Predictions of a model fitted to DFT for known or invented materials.

Cu$_{2}$NiIn in Fm$\bar{3}$m, cubic by ML-DFT (r2SCAN) → mean sound speed 2.1 km/s
WCoPt in Aea2, orthorhombic by ML-DFT (r2SCAN) → formation energy with spin-orbit coupling -0.1 eV/atom
CaNi2Zn10 in Fmmm by ML-DFT (r2SCAN) → elastic constant (C12) 57 GPa
SrLa$_{3}$NiCoO$_{8}$ in Pm, monoclinic by ML-r2SCAN+U → distance to the next valence band of its spin 0.18 eV